ML-r2SCAN+U predicts that PdEuO3 in Pnma has a bulk modulus B0 of 165 GPa.

ML-r2SCAN+rVV10 gives BiSnPd in F-43m an enthalpy of formation of -0.2 eV atom⁻¹.

ML-r2SCAN with HSE06 band edges predicts that a La3Sn7 contact to AlN (000-1) (remark: this method failed a lab check) has a Schottky barrier to the conduction band of 3.0 eV.

ML-r²SCAN predicts that KBiBeF6 in P21/m has a hole effective mass of 5 m_e.